# Approximate values from a learned model for materials that may not exist

Calculations on a substitutional chlorine impurity at the oxygen site ($\mathrm{Cl_{O}}$) in TiOsO$_{3}$ (space group R-3) with an ML model of the study of a defect (r2SCAN+rVV10, against HSE06's band edges) (remark: further charges may be stable) yield an energy of formation of the defect with the Fermi energy at the gap centre, in the growth limit that favours it of 2.83 eV.